Estimated by a model fitted to DFT

Task: estimate the ML-HSE06 result for Se$_{N}$–C$_{i}$ in aluminium nitride.
Answer: complex binding energy ((Se$_{N}$–C$_{i}$) (q = +5) from Se$_{N}$ (q = +1) + C$_{i}$ (q = +4), energy cost of separating the pair) -1.94 eV

Task: estimate the ML-predicted HSE06 result for P$_{Ga}$–Ga$_{i}$ in beta-gallium sesquioxide.
Answer: complex binding energy (Fermi level at the host's own trapped hole's level, energy cost of separating the pair) -1.51 eV

Q: What does ML-estimated HSE06 give for La$_{Al}$–Sn$_{Al}$ in sapphire (aluminum(III) oxide)?
A: The complex binding energy (neutral pair from neutral constituents, energy cost of separating the pair) is 0.18 eV.

Q: What does ML-predicted HSE06 give for Mo$_{B}$–Co$_{i}$ in hexagonal boron nitride?
A: The complex binding energy ((Mo$_{B}$–Co$_{i}$) (q = +4) from Mo$_{B}$ (q = +2) + Co$_{i}$ (q = +2), energy cost of separating the pair) is -1.83 eV.

Q: What does estimated HSE06 give for V$_{Ga}$–K$_{i}$ in monoclinic indium gallium zinc oxide [No. 10] (an ordered alloy)?
A: The complex binding energy (p-type limit, E$_F$ = E$_v$, energy cost of separating the pair) is 1 eV.

Q: What does ML-predicted HSE06 give for Hf$_{Mo}$–Zn$_{Mo}$ in molybdenite (moly disulfide) [No. 194]?
A: The complex binding energy ((Hf$_{Mo}$–Zn$_{Mo}$) (q = -3) from Hf$_{Mo}$ (q = -2) + Zn$_{Mo}$ (q = -1), energy cost of separating the pair) is -0.2 eV.

Q: What does ML-HSE06 give for As$_{Sn}$–Si$_{Sn}$ in α-tin(II) oxide [No. 129]?
A: The complex binding energy (p-type limit, E$_F$ = E$_v$, energy cost of separating the pair) is 0.15 eV.

Task: estimate the ML-HSE06 result for Zr on Cu's site next to interstitial Be in Cu2O [Pn-3m].
Answer: complex binding energy ((Zr$_{Cu}$–Be$_{i}$) (q = +2) from Zr$_{Cu}$ (q = +1) + Be$_{i}$ (q = +1), energy cost of separating the pair) -0.35 eV

Task: estimate the ML-HSE06 result for Pd$_{Si}$–Se$_{Si}$ in elemental silicon.
Answer: complex binding energy ((Pd$_{Si}$–Se$_{Si}$) (q = 0) from Pd$_{Si}$ (q = -1) + Se$_{Si}$ (q = +1), energy cost of separating the pair) 1.48 eV

Task: estimate the estimated HSE06 result for C on N's site next to Cl on N's site in wurtzite GaN [P63mc].
Answer: complex binding energy (E$_F$ = E$_v$ + E$_g$/2, energy cost of separating the pair) 1 eV

Q: What does surrogate HSE06 give for Mn on Ti's site next to N on O's site in anatase TiO2 [I41/amd]?
A: The complex binding energy ((Mn$_{Ti}$–N$_{O}$) (q = +8) from Mn$_{Ti}$ (q = +1) + N$_{O}$ (q = +7), energy cost of separating the pair) is -0.31 eV.

Q: What does estimated HSE06 give for Mg$_{In}$–P$_{O}$ in bixbyite diindium trioxide?
A: The complex binding energy ((Mg$_{In}$–P$_{O}$) (q = +4) from Mg$_{In}$ (q = -1) + P$_{O}$ (q = +5), energy cost of separating the pair) is 2.93 eV.

Q: What does ML-HSE06 give for Li on Hf's site next to Sr on Hf's site in monoclinic HfO2 [P21/c]?
A: The complex binding energy ((Li$_{Hf}$–Sr$_{Hf}$) (q = -3) from Li$_{Hf}$ (q = -1) + Sr$_{Hf}$ (q = -2), energy cost of separating the pair) is 0.94 eV.

Task: estimate the ML-HSE06 result for Al$_{Mg}$–Be$_{Mg}$ in magnesium monoxide.
Answer: complex binding energy ((Al$_{Mg}$–Be$_{Mg}$) (q = +1) from Al$_{Mg}$ (q = +1) + Be$_{Mg}$ (q = 0), energy cost of separating the pair) 0.16 eV

Q: What does surrogate HSE06 give for Sc$_{Si}$–O$_{i}$ in 4H-carborundum [No. 186]?
A: The complex binding energy (n-type limit, E$_F$ = E$_c$, energy cost of separating the pair) is -0.15 eV.

Task: estimate the ML-predicted HSE06 result for Te on O's site next to Y on Hf's site in HfZrO4 [Pc] (an ordered alloy).
Answer: complex binding energy ((Te$_{O}$–Y$_{Hf}$) (q = -3) from Te$_{O}$ (q = -2) + Y$_{Hf}$ (q = -1), energy cost of separating the pair) 0.12 eV